* V4Ga5 (space group I4/mmm, #139), gallium vacancy hopping, path: the easiest: ML-r2SCAN on a learned potential's paths migration barrier 0.50 eV
* V2Ru3Mg (space group P4/mmm, #123), (001) surface: an ML model of the study of adsorption in HSE06+D4 (starting from r2SCAN+rVV10's structures) adsorption energy of O by HSE06+D4 -1.12 eV
* amorphous Sb56Sc44 oxynitride with 39% N: ML-DFT-r2SCAN (remark: a learned potential made the glass) formation energy -1.72 eV/atom
* Y2ScZnN (space group P4/mmm): ML-r2SCAN+rVV10 shear modulus 73 GPa
* Sr3Ca8ZrIr4O24 (space group P1, #1), temperature: 300: ML-DFT-r2SCAN mean lattice thermal conductivity with one isotope of each element at 300 K by the Boltzmann equation in r2SCAN 2.39 W/(m K)
* film of AgPt on amorphous Al2O3, with 7 interfacial O atoms per nm²: ML-DFT-r2SCAN (remark: a learned potential made the glass; this method failed a lab check) effective work function 6.27 eV
* WPd6Si5 (space group Cmmm, #65): ML-DFT-r2SCAN plasma frequency 3.87 eV
* AlV3O6 (space group C2): ML-DFT-HSE06 predicted band gap 2.23 eV